README: all listed values are machine-learned estimates of what the stated method would give and should not be cited as calculations or measurements. Some random noise has been added.

The surrogate HSE06 result for the binding energy (drop in energy from two distant neutral defects to one neutral pair) of Ni substituting for Ge adjacent to a single Ni atom replacing Si in SiGe, ordered as zinc blende (the real alloy is random) is 0.07 eV.
Entry for the Ag_Zn substitutional defect and a single Cl interstitial in adjacent positions in the ZnS lattice: surrogate HSE06 defect binding energy (pair and separate parts all uncharged, positive means bound) = 1.81 eV.
[surrogate HSE06] The defect binding energy (pair and separate parts all uncharged, positive means bound) for β-Ga2O3 containing a single O vacancy and a single vanadium atom replacing Ga as nearest neighbours is -0.18 eV.
Q: What is the surrogate HSE06 pair stabilization energy (energy saved by combining two neutral defects into a neutral complex) for the nearest-neighbour pair of Ta at an interstitial site and a single Cr interstitial in rutile SnO2? A: about -0.79 eV.
The surrogate HSE06 functional places the pairwise binding energy for a single Sc atom replacing Ti with Sb on the O sublattice as its nearest neighbour in TiO2 (P42/mnm) (remark: all defects neutral) at 1.9 eV.
Question: For Cu3Au(111) on TiO2(110) (rutile structure) with 1.4e15 atoms/cm² of H trapped beneath the film (remark: not checked against measurements), what is the interfacial work of separation (both surfaces relaxed, impurity retained by the one that binds it more strongly) in surrogate r2SCAN? Answer: about 0.6 J/m2.
In the case of an interstitial H atom in the first coordination shell of interstitial Sc in TiO2 (P42/mnm), the complex binding energy (sum of the two neutral formation energies minus that of the neutral pair) from surrogate HSE06 is about 0.4 eV.
For interstitial Ti paired with the F interstitial at nearest-neighbour distance in Si (Fd-3m) (remark: all defects neutral), the pair binding energy expected from surrogate HSE06 is 1.31 eV.
